ML-r2SCAN predicts that orthorhombic Sr₂Y₂Zn₃InPt (Fmmm) has a modulus of elasticity in shear of 23.1 GPa.
ML-r²SCAN+rVV10 gives orthorhombic C₄H₇ClN₂Li₂O₄S (Imma) an effective mass of holes of 4.7 mₑ.
ML-r2SCAN gives amorphous SiO₂/HfO₂ with a mixed-oxide dipole layer (50% Ge, 50% W) (remark: a learned potential made the glass; this method failed a lab check; the HfO2 is largely crystalline) a ΔV_th of -0.198 V.
ML-r²SCAN+U predicts that tetragonal Cs₂Y₂UAgF₁₈ (P4₂/m) has a m_e* of 15.6 mₑ.